Estimates for ideal, clean interfaces

| compound | functional | remark | work of separation W_sep [J m-2] |
|---|---|---|---|
| W2C(101) (ζ-Fe2N structure)/TiAl(101) interface | surrogate r2SCAN+rVV10 | this method has passed no lab check, and failed one on pairs that react | 4.41 |
| P-3m1 PtSe2(0001) on Cmcm ZrGe2(001) | surrogate r2SCAN+rVV10 | - | 0.79 |
| I4/mmm ZrAl3(001) on Fm-3m Ac(100) | surrogate r2SCAN+rVV10 | - | 2.33 |
| Pm-3m NbIr3(110) on Fm-3m LaSb(100) | surrogate r2SCAN+rVV10 | - | 3.02 |
| Im-3m Ta(100) on Fm-3m KBr(100) | surrogate r2SCAN+rVV10 | this method failed a lab check: work of separation | 0.47 |
| Fm-3m HgPo(100) on Pnma IrGe(011) | surrogate r2SCAN+rVV10 | - | 1.37 |
| F-43m CdS(100) on P-43n Ag3PO4(100) | surrogate r2SCAN+rVV10 | - | 1.06 |
| NaCl(110) (rock salt structure)/Ag(111) interface | surrogate r2SCAN+rVV10 | this method failed a lab check: a work of adhesion's change between two substrates | 0.47 |
| NaTaO3(120) (orthorhombic perovskite structure)/Hf(0001) interface | surrogate r2SCAN+rVV10 | this method failed a lab check: a work of adhesion's change between two substrates | 2.37 |
| Nb2C(01−12) (anti-CdI2 structure)/Li(110) interface | surrogate r2SCAN+rVV10 | this method has passed no lab check, and failed one on pairs that react | 1.96 |
| Fm-3m Rb2PtCl6(110) on Pm-3m SrTiO3(110) | surrogate r2SCAN+rVV10 | - | 0.27 |
| Fm-3m PrH2(111) on F-43m BAs(111)B | surrogate r2SCAN+rVV10 | this method failed a lab check: work of separation | 1.78 |
| Fm-3m PtIn2(110) on R-3m NaRhO2(10-14) | surrogate r2SCAN+rVV10 | this method failed a lab check: work of separation | 1.53 |
| Fm-3m Al(110) on P42/mnm FeGa3(001) | surrogate r2SCAN+rVV10 | this method failed a lab check: work of separation | 2.2 |
| F-43m GaAs(110) on Pnma NaMgF3(010) | surrogate r2SCAN+rVV10 | - | 0.32 |
| I41/a SrZnF4(112) on Fd-3m Si(111) | surrogate r2SCAN+rVV10 | - | 1.62 |
| Fm-3m Xe(100) on P-3m1 ZrS2(0001) | surrogate r2SCAN+rVV10 | - | 0.14 |
| Pnma ZrPtGe(100) on I4/mmm NbGa3(101) | surrogate r2SCAN+rVV10 | - | 3.62 |
| R-3m CuAlO2(01-12) on Pm-3m CsCl(110) | surrogate r2SCAN+rVV10 | - | 0.62 |
| YPO4(100) (zircon structure)/Nb(110) interface | surrogate r2SCAN+rVV10 | this method failed a lab check: a work of adhesion's change between two substrates | 1.2 |
| Fm-3m Rh(100) on I4/mcm Mo2B(001) | surrogate r2SCAN+rVV10 | - | 6.2 |
| I41md NbAs(103) on P21/m NbSe3(10-1) | surrogate r2SCAN+rVV10 | - | 0.59 |
| R-3c LaCuO3(01-12) on P-3m1 TiTe2(0001) | surrogate r2SCAN+rVV10 | - | 0.57 |
| Fm-3m Pd(111) on Fm-3m ScSe(100) | surrogate r2SCAN+rVV10 | - | 3 |